Estimates for ideal, clean interfaces

| crystal | theory | remark | ideal work of separation (W_sep) [J/m^2] |
|---|---|---|---|
| DyH2(111)/Y3Ge5(010) interface | ML-predicted r2SCAN+rVV10 | - | 1.5 |
| P6/mmm HfB2(10-11) on Fm-3m NaI(100) | ML-predicted r2SCAN+rVV10 | this method failed a lab check: work of separation | 0.8 |